Estimates, from a fitted model

Columns: ML-estimated fundamental band gap [electron-volts]; ML-estimated Debye temperature [kelvins]
KEuSiSe4 1.4, 170
BaSb$_{4}$S$_{7}$ (Pc) 1.8, 200
Bi1.98Yb0.02O3 3.0, 230
K$_{0.6}$Rb$_{0.4}$TaO$_{3}$ 3.6, 480
Sr$_{3}$Ti$_{1.8}$Ga$_{0.2}$O$_{5}$F$_{4}$ 3.5, 420
Zn3In10Se6S12 2.4, 220
Hg$_{7.5}$As$_{4}$F$_{0.3}$Cl$_{5.7}$ 1.8, 140
Ag11Gd12Al3O28 3.4, 300
Na$_{4}$SrAs$_{2}$ 1.3, 290
HoGe6N9 3.0, 540
MgSiAg$_{2}$S$_{4}$ 3.3, 260
Na2.88Rb0.12ZnB5O10 3.3, 430
K0.05Ag0.05Cu0.88InTe2 1.0, 190
Ag$_{0.92}$Na$_{0.08}$Cl 3.0, 150
Ga4Bi3S10 1.8, 220
Ba$_{0.75}$MnPtPb$_{1.25}$O$_{6}$ (Fm-3m) 1.2, 280